Surrogate-model predictions

When Mo(110) on top of KBr(110) is calculated with estimated r2SCAN+rVV10 (remark: this method failed a lab check: a work of adhesion's change between two substrates), the work of separation is 0.6 J/m². When MnPd(001) (P4/mmm) on a SrZrO3(101) (Pnma) substrate is calculated with estimated r2SCAN+rVV10 (remark: this method failed a lab check: work of separation), the work of separation is 1.73 J/m². We ran estimated r2SCAN+rVV10 on Pm-3m NdCd(110) on Pnnm Pd2B(101) and found that its work of separation is 2.91 J/m². When Rh2O3(001) (Pbcn) on a CdSe(110) (F-43m) substrate is calculated with estimated r2SCAN+rVV10, the work of separation is 1.07 J/m².